These calculated values have been blurred a little, so none is exact

Formula, System, Method, Remark, Result
monoclinic HfO2, Sn-on-Hf substitution paired with La at a site normally held by Hf at nearest-neighbour distance, approximate HSE06, -, (0/-1) level measured from the valence band maximum 0.85 eV
α-GaN, In on Ga's site next to interstitial F, approximate HSE06, In_Ga–F_i(+1) is lower with its parts further apart; In_Ga–F_i can rearrange into a lower defect; the host may rearrange around In_Ga–F_i(+1); F_i can rearrange into a lower defect, binding energy (positive if they attract) (Fermi level at the valence band's top) 0.1 eV